At the ML-r2SCAN shifted to the HSE06 gap level, IrF4 (I41/amd, #141) shows a refractive index along the c axis at 589 nm of 2.0. At the ML-r2SCAN+U shifted to the HSE06 gap level, LiPbPuO5 (C2/c, #15) shows a refractive index along the c axis at 589 nm of 2.4. According to ML-r2SCAN+U shifted to the HSE06 gap, MnGeF6 (R-3, #148) has a refractive index along the c axis at 589 nm of 1.5. According to ML-r2SCAN shifted to the HSE06 gap + SOC, BiGaTiS5 (P21/c, #14) has a refractive index along the c axis at 589 nm of 3.6. According to ML-r2SCAN shifted to the HSE06 gap, Rb2EuP4Se12 (I-4, #82) has a refractive index along the c axis at 589 nm of 2.5. At the ML-r2SCAN shifted to the HSE06 gap + SOC level, LaBiS3 (P21/c, #14) shows a refractive index along the c axis at 589 nm of 3.6. At the ML-r2SCAN+rVV10 shifted to the HSE06 gap level, Pd6H18Cl2PbSb18O4 (P3, #143) shows a refractive index along the c axis at 589 nm of 3.7. According to ML-r2SCAN shifted to the HSE06 gap, Ca2MnSe3F2 (Pnma) has a refractive index along the c axis at 589 nm of 2.3. At the ML-r2SCAN+rVV10 shifted to the HSE06 gap level, FrCs2Mg3Cl9 (C2/c, #15) shows a refractive index along the c axis at 589 nm of 1.7. According to ML-r2SCAN shifted to the HSE06 gap, Ca3BCPCl2 (Pnma, #62) has a refractive index along the c axis at 589 nm of 2.5. According to ML-r2SCAN+rVV10 shifted to the HSE06 gap, EuSnCl4 (C2/m, #12) has a refractive index along the c axis at 589 nm of 2.0. At the ML-r2SCAN+rVV10 shifted to the HSE06 gap level, K2Ca2FCl5 (Amm2, #38) shows a refractive index along the c axis at 589 nm of 1.6.